These calculated values have been blurred a little, so none is exact.

As for a pair made of N on the O site and Si on the Al site in theta-alumina, the (0/+) charge transition level above the VBM with approximate PBE0 comes out at about 1.68 eV.
Entry for a pair made of Nb on the Hf site and S on the O site in monoclinic hafnium oxide (remark: Nb_Hf–S_O(+7) may not be converged; a level of Nb_Hf–S_O may be missing): approximate DFT (r2SCAN) (5+/7+) charge transition level above the VBM = -0.5 eV.
System: a pair made of Mg on the Zn site and a native O interstitial in InGaZnO4 (IGZO) (P2/m, ordered mixed crystal); functional: approximate DFT (r2SCAN); (+/2+) charge transition level above the VBM: about -0.39 eV.
For C on O's site next to Mg on Hf's site in HfZrO4 (Pc, an ordered alloy) (remark: the host may rearrange around C_O–Mg_Hf(+4); C_O–Mg_Hf(+4) may not be converged), the (2+/4+) charge transition level above the VBM at the approximate PBE0 level of theory is 2.66 eV.
The approximate DFT (r2SCAN) (4-/2-) charge transition level above the VBM for a pair made of a native O interstitial and a native O interstitial in monoclinic gallium oxide (remark: O_i–O_i(-4) may not be converged) is about 3.00 eV.
The (3-/2-) charge transition level above the VBM for a pair made of Ag on the Zn site and a Zn vacancy in B4 zinc oxide, according to approximate DFT (r2SCAN), is 1.37 eV.
System: La on Hf's site next to Zr on Hf's site in monoclinic HfO2 (P21/c); functional: approximate hybrid DFT (HSE06); (+/2+) charge transition level above the VBM: 0.24 eV.
With the approximate hybrid DFT (HSE06) functional, the (2+/3+) charge transition level above the VBM for a pair made of Ga on the In site and Mo on the In site in bixbyite indium oxide (Ia-3) works out to 1.22 eV.
The approximate DFT (r2SCAN) number for the (2-/-) charge transition level above the VBM of Sc on Hf's site next to interstitial F in monoclinic HfO2 (P21/c) (remark: the host may rearrange around Sc_Hf–F_i(-1); Sc_Hf–F_i can rearrange into a lower defect) is about 0.65 eV.
When an oxygen–zirconium divacancy in monoclinic zirconia (P21/c) is treated with approximate DFT (r2SCAN), the (3-/2-) charge transition level above the VBM is about 3.87 eV.
The approximate hybrid DFT (HSE06) number for the (+/3+) charge transition level above the VBM of a pair made of S on the O site and Zr on the Ga site in monoclinic gallium oxide is about 1.8 eV.
This section concerns a pair made of F on the O site and a Si-on-Hf antisite in zircon-type hafnium silicate, whose (-/0) charge transition level above the VBM in approximate hybrid DFT (HSE06) is 4.8 eV.
At the approximate DFT (r2SCAN) level, the (4-/3-) charge transition level above the VBM for a pair made of La on the Zr site and W on the Hf site in HfZrO4 (HZO) (Pc, ordered mixed crystal) (remark: some electrons of La_Zr–W_Hf(-4) may be the host's own) is 4.53 eV.
Estimated (0/+) charge transition level above the VBM for a vacancy of O next to a vacancy of Zr in monoclinic ZrO2 (P21/c) (remark: the host may rearrange around v_O–v_Zr(+1); the host may rearrange around v_O–v_Zr(0)) (approximate DFT (r2SCAN)): about 0.22 eV.
Approximate DFT (r2SCAN) (0/+) charge transition level above the VBM for C on N's site next to Ga on Al's site in wurtzite AlN (P63mc): about 0.14 eV.
For the (0/+) charge transition level above the VBM of a pair made of Ga on the Al site and a N vacancy in wurtzite aluminum nitride, approximate hybrid DFT (HSE06) yields about 3.45 eV.
